Sc2Pd3Al9 (#15) / ML-r²SCAN / bulk modulus: 122 GPa
Ga4P2O9 (#55) / ML-r²SCAN (remark: without LO-TO splitting) / highest Γ-point phonon frequency: 1138 1/cm
P63/mmc AuSn(10-11) on P41212 TeO2(101) / ML-r2SCAN+rVV10 (remark: this method failed a lab check) / ideal work of separation (W_sep): 0.61 J/m^2
amorphous Y0.7Nb0.3O1.54N0.17 on GaN / ML-r2SCAN with hybrid band edges (remark: a learned potential made the glass; this method failed a lab check) / ΔEc (Y0.7Nb0.3O1.54N0.17 relative to GaN): 1.08 eV